Estimates for ideal, clean interfaces

When Dy(0001) [P6_3/mmc]/Al(111) [Fm-3m] is calculated with surrogate r²SCAN+rVV10, the work of separation W_sep is 2.48 J m-2.
We ran surrogate r²SCAN+rVV10 on PtGe(001) [Pnma]/NdS(100) [Fm-3m] and found that its work of separation W_sep is 1.58 J m-2.
When BaPd(111) [Cmcm]/Hf(10-10) [P6_3/mmc] is calculated with surrogate r²SCAN+rVV10, the work of separation W_sep is 2.34 J m-2.
When BaSnO3(110) [Pm-3m]/HfS3(001) [P2_1/m] is calculated with surrogate r²SCAN+rVV10, the work of separation W_sep is 0.33 J m-2.
When Nb2GaC(0001) [P6_3/mmc]/La2O2Te(102) [I4/mmm] is calculated with surrogate r²SCAN+rVV10 (remark: this method failed a lab check: work of separation), the work of separation W_sep is 1.33 J m-2.
When MgB2(10-10) [P6/mmm]/InN(0001)A [P6_3mc] is calculated with surrogate r²SCAN+rVV10 (remark: this method failed a lab check: work of separation), the work of separation W_sep is 3.17 J m-2.
We ran surrogate r²SCAN+rVV10 on Ta(100) [Im-3m]/NbIr3(111) [Pm-3m] and found that its work of separation W_sep is 5.09 J m-2.
When Mo3Ge(100) [Pm-3n]/Ar(100) [Fm-3m] is calculated with surrogate r²SCAN+rVV10 (remark: this method failed a lab check: work of separation), the work of separation W_sep is 0.24 J m-2.
We ran surrogate r²SCAN+rVV10 on NiSi2(110) [Fm-3m]/V2GaC(0001) [P6_3/mmc] and found that its work of separation W_sep is 4.45 J m-2.
When HfN(100) [Fm-3m]/Ba3SiO5(001) [I4/mcm] is calculated with surrogate r²SCAN+rVV10 (remark: this method failed a lab check: work of separation), the work of separation W_sep is 1.26 J m-2.
We ran surrogate r²SCAN+rVV10 on Pm-3m PrCd(111) on P63/mmc Pr(0001) and found that its work of separation W_sep is 1.79 J m-2.
When PdHg(110) [P4/mmm]/ZnSnAs2(110) [I-42d] is calculated with surrogate r²SCAN+rVV10 (remark: this method failed a lab check: work of separation), the work of separation W_sep is 1.19 J m-2.
When Nb4AlC3(0001) [P6_3/mmc]/MoP(10-11) [P-6m2] is calculated with surrogate r²SCAN+rVV10, the work of separation W_sep is 4.4 J m-2.
When P-6m2 GaSe(0001) on P42/mnm SnO2(100) is calculated with surrogate r²SCAN+rVV10, the work of separation W_sep is 0.33 J m-2.
We ran surrogate r²SCAN+rVV10 on MoO2(100) [P2_1/c]/SmRh(111) [Pm-3m] and found that its work of separation W_sep is 2.91 J m-2.
We ran surrogate r²SCAN+rVV10 on Ta4N5(100) [I4/m]/Al(100) [Fm-3m] and found that its work of separation W_sep is 1.91 J m-2.
When P63/mmc Ti2AlC(0001) on P-6m2 MoP(10-10) is calculated with surrogate r²SCAN+rVV10, the work of separation W_sep is 4.7 J m-2.
We ran surrogate r²SCAN+rVV10 on Ni3Sn4(100) [C2/m]/Au(100) [Fm-3m] and found that its work of separation W_sep is 2.5 J m-2.
We ran surrogate r²SCAN+rVV10 on PtSi(101) [Pnma]/PdSi(011) [Pnma] and found that its work of separation W_sep is 2.33 J m-2.
We ran surrogate r²SCAN+rVV10 on the Ca(111)–Y2Si2O7(110) (thortveitite structure) interface (remark: this method failed a lab check: a work of adhesion's change between two substrates) and found that its work of separation W_sep is 1.16 J m-2.
When TaSb2(001) [C2/m]/CuSe2(001) [Pnnm] is calculated with surrogate r²SCAN+rVV10, the work of separation W_sep is 2.76 J m-2.
When PtF4(010) [Fdd2]/AgI(100) [F-43m] is calculated with surrogate r²SCAN+rVV10, the work of separation W_sep is 1.09 J m-2.
When Fm-3m VN(100) on P4/nmm LaCuOS(001) is calculated with surrogate r²SCAN+rVV10 (remark: this method failed a lab check: work of separation), the work of separation W_sep is 1.44 J m-2.
When P42/mnm Ti2N(210) on Fm-3m Rh(100) is calculated with surrogate r²SCAN+rVV10, the work of separation W_sep is 5.3 J m-2.